Machine-learning estimates for known or invented materials

Calculations on the β-Ga1.25Al0.75O3–β-AlGa0.5In0.5O3 heterointerface, strained to β-Ga2O3 (010) with an ML model of a dielectric-dependent hybrid with spin–orbit coupling (remark: this method failed a lab check) yield an electron barrier from the first layer into the second of -0.74 eV.
Calculations on Pnma GaO2H(100) on Fm-3m BaTe(100) with ML-r2SCAN+rVV10 with HSE06 band edges yield a valence offset (film less substrate) of -3.84 eV.
With ML-r2SCAN, we obtain for a (131)-oriented surface of orthorhombic NdNiAl2 in Cmcm a surface energy of 1.41 J/m².
Calculations on a single Tl ↔ Rb site swap in rhombohedral Rb7TlTe4 in R-3m (charge: 0) with ML-r2SCAN yield an energy to exchange two nearby atoms of 0.83 eV.
Calculations on a Sb vacancy (V_Sb) in rhombohedral Al3SbTe6 in R-3m (in the growth that favours it most) with ML-r2SCAN+rVV10 with HSE06 band edges (remark: further charges may be stable) yield a formation energy with Fermi level in mid gap of 0.28 eV.
With ML-r2SCAN+rVV10, we obtain for tetragonal BaCd2Sb2 in I4_1/amd a mean lattice thermal conductivity with one isotope of each element at 300 K by the Boltzmann equation in r2SCAN of 0.93 W/(m K).
Calculations on cubic HgF2(110) grown on cubic SrSe(100) with ML-r2SCAN+rVV10 (remark: this method failed a lab check) yield a work of separation of 1.44 J/m².
Calculations on a (110)-oriented surface of cubic Ti7FeC6N2 in Fm-3m with ML-r2SCAN yield a surface energy of 2.37 J/m².
Calculations on Zr3TaSi in Cmmm with ML-r2SCAN yield a shear modulus of 57 GPa.
Calculations on hexagonal Nd(0001) on top of trigonal MgI2(0001) with ML-r2SCAN+rVV10 with HSE06 band edges (remark: this method failed a lab check; 4f levels left out) yield an electron barrier of 0.26 eV.
Calculations on a (110)-oriented surface of tetragonal CaMg3S4 in I-42m with ML-r2SCAN+rVV10 yield a surface energy of 0.70 J/m².
Calculations on trigonal Ag2HPO4 in P3_112 with ML-r2SCAN yield a hole mass of 5.4 m_e.
With ML-r2SCAN+rVV10, we obtain for amorphous Bi71Nb12Si10Ge7 oxide (remark: a learned potential made the glass) a formation energy of -1.79 eV/atom.
Calculations on Al2Ga4O9 in Pmn21 with ML-r2SCAN yield a hole mass of 6.7 m_e.
With ML-r2SCAN+U, we obtain for Rb2TeMoO6 in P21/c a hole mass of 3.6 m_e.
Calculations on melt-quenched amorphous TaSiAlSrOx (Ta:Si:Al:Sr = 70:21:7:2) with ML-r2SCAN (remark: a learned potential made the glass) yield a predicted gap with tail states of 3.73 eV.
Calculations on largely disordered LaZr on amorphous ZrO2 with 2 O/nm² between them with ML-r2SCAN (remark: a learned potential made the glass) yield a unrelaxed work of separation of 4.36 J/m².
With ML-PBEsol, we obtain for a (010)-oriented surface of orthorhombic Ca3Zn8Sn3 in Immm a surface energy of 0.82 J/m².
Calculations on a (0001)-oriented surface of trigonal Ti4CN in P-3m1 with ML-r2SCAN yield a surface energy of 2.09 J/m².
Calculations on a neutral Sc vacancy (V_Sc) in hexagonal YLaSc in P-62m (Sc-rich) with ML-r2SCAN yield a formation energy of 1.42 eV.
Calculations on the In0.0625Al0.75Ga0.1875As–Ge heterointerface, strained to Ge (110) with ML-HSE06 with spin–orbit coupling (remark: this method failed a lab check) yield a hole barrier from the first layer into the second of -1.04 eV.
Calculations on trigonal Y6GeSe5 in P31m with ML-r2SCAN yield a formation energy of -1.92 eV per atom.
With an ML model of the study of adsorption in HSE06+D4 (starting from r2SCAN's structures), we obtain for the (111) surface of Ta3Te in Pm-3n an adsorption energy of O by HSE06+D4 of -2.78 eV.
Calculations on melt-quenched amorphous AlTePbMgOx (Al:Te:Pb:Mg = 36:30:18:16) with ML-r2SCAN+rVV10 (remark: a learned potential made the glass) yield a Young's modulus of 61 GPa.